Read every value below as a machine-learned estimate of what the stated method would give, not as a calculation or measurement. Some random noise has been added.

If you need the dopant segregation energy for the S-on-Ge substitution placed at the Ir2Si-on-Ge(110) interface (remark: an idealized interface), estimated r2SCAN gives -2.29 eV.
Result for an extra F atom between lattice sites at the boundary between Si(100) and a film of Zr5Ge3 (remark: an idealized interface), estimated r2SCAN level, dopant segregation energy: -1.64 eV.
The estimated r2SCAN value of the segregation energy per dopant atom for the Mn interstitial in the interfacial region of Gd/SiGe(100) (remark: an idealized interface) is -3.8 eV.
The estimated r2SCAN value of the segregation energy (minimum dopant energy over interface sites minus its energy within the semiconductor) for the N_i defect at the interface of Hf5Si3 on Si(111) (remark: an idealized interface) is -2.3 eV.
Evaluating the dopant segregation energy (positive if the dopant prefers the semiconductor interior to every interface site) for substitutional Ge where Cd meets Si(111) (remark: an idealized interface) with estimated r2SCAN gives -0.25 eV.
The entry for the Mg_Si substitutional defect placed at the Sn-on-Si(111) interface (remark: an idealized interface) records the estimated r2SCAN segregation energy (best interface site versus semiconductor bulk, negative values favour pile-up) as about -1.6 eV.
The value we adopt for the estimated r2SCAN segregation energy (minimum dopant energy over interface sites minus its energy within the semiconductor) of the Fe_i defect placed at the NiGe (MnP type)-on-Si(100) interface (remark: an idealized interface) is about -2.7 eV.
Modelling one Fe atom in an interstitial position at the interface of Si(100) with an overlayer of a-Ta0.9Nb0.1O2.5 (remark: an idealized interface; a learned potential made the glass) with estimated r2SCAN, one finds that the segregation energy is -0.4 eV.
The dopant segregation energy (positive if the dopant prefers the semiconductor interior to every interface site) obtained with estimated r2SCAN for interstitial Na at the junction of TiNi2Ga and Si(100) (remark: an idealized interface) is -0.6 eV.
We report the estimated r2SCAN bulk-to-interface transfer energy (dopant energy at the best interface site minus that in the semiconductor) for Cl at an interstitial site at the boundary between SiGe(110) and a film of Y2Au (relaxed from COD 2018284) (remark: an idealized interface) as about -3.7 eV.
Estimated r2SCAN | one Al atom in an interstitial position at an interface site in the VIr/Si(111) stack (remark: an idealized interface) | segregation energy per atom (most stable interface position minus a position inside the semiconductor) | -2.2 eV
In this work, the segregation energy (best interface site versus semiconductor bulk, negative values favour pile-up) for an interface between Hf and Si(110) containing a single Ge atom replacing Si (remark: an idealized interface) at the estimated r2SCAN level is about -0.3 eV.
What does estimated r2SCAN give for the solute segregation energy (energy with the dopant at its preferred interface site less that with it in the semiconductor) of one Bi atom in place of a host Si atom at the interface between PtGe and Si(100) (remark: an idealized interface)? -0.7 eV.
Estimated r2SCAN | H at an interstitial site placed at the alpha-FeSi2-on-SiGe(100) interface (remark: an idealized interface) | segregation energy (energy change on moving the dopant from inside the semiconductor to its most stable interface site) | -1.20 eV
The segregation energy (negative when the best interface site is more stable than a site inside the semiconductor) obtained with estimated r2SCAN for an interface between TiRu and Si(100) containing an extra Fe atom between lattice sites (remark: an idealized interface) is -2.34 eV.
In estimated r2SCAN, the energy of segregation (dopant at the optimal interface site minus dopant in the semiconductor) associated with Co at an interstitial site at the boundary between Si(100) and a film of La3In (remark: an idealized interface) is -2.19 eV.
